Surrogate-model predictions

{"formula": "I41md NbP(001) on I-4 ZnGa2Se4(100)", "xc": "estimated r2SCAN+rVV10", "remark": "this method failed a lab check: work of separation", "work of separation (WoS) [J/m2]": 1.6}
{"formula": "antiperovskite Ti3InN(100)/rhombohedral Cs2O(10-14) stack", "xc": "estimated r2SCAN+rVV10", "remark": "this method failed a lab check: work of separation", "work of separation (WoS) [J/m2]": 1.5}
{"formula": "α2-Ti3Al(0001)/hexagonal BaAgSb(0001) stack", "xc": "estimated r2SCAN+rVV10", "remark": "this method failed a lab check: work of separation", "work of separation (WoS) [J/m2]": 0.8}
{"formula": "cubic TiRu(111)/tetragonal TaMoN(001) stack", "xc": "estimated r2SCAN+rVV10", "work of separation (WoS) [J/m2]": 2.8}
{"formula": "orthorhombic CoB(210)/C15 NdPt2(100) stack", "xc": "estimated r2SCAN+rVV10", "work of separation (WoS) [J/m2]": 3.4}
{"formula": "cubic YZn(111)/orthorhombic Zr3AlN(001) stack", "xc": "estimated r2SCAN+rVV10", "work of separation (WoS) [J/m2]": 2.6}
{"formula": "fcc Au(111)/cubic Xe(111) stack", "xc": "estimated r2SCAN+rVV10", "remark": "this method failed a lab check: work of separation", "work of separation (WoS) [J/m2]": 0.3}
{"formula": "cubic MgAu(111)/cubic YB6(110) stack", "xc": "estimated r2SCAN+rVV10", "work of separation (WoS) [J/m2]": 2.3}
{"formula": "rhombohedral Bi4Se3(0001)/orthorhombic Zr3AlN(001) stack", "xc": "estimated r2SCAN+rVV10", "work of separation (WoS) [J/m2]": 2.4}
{"formula": "CoAl(110)/LaInO3(100) stack", "xc": "estimated r2SCAN+rVV10", "remark": "this method failed a lab check: a work of adhesion's change between two substrates", "interfacial cleavage energy [J/m2]": 2.1}
{"formula": "tetragonal Ta2Si(101)/tetragonal AgAlS2(110) stack", "xc": "estimated r2SCAN+rVV10", "remark": "this method failed a lab check: work of separation", "work of separation (WoS) [J/m2]": 1.9}
{"formula": "B2 HoMg(100)/L12 HfIr3(100) stack", "xc": "estimated r2SCAN+rVV10", "work of separation (WoS) [J/m2]": 4.7}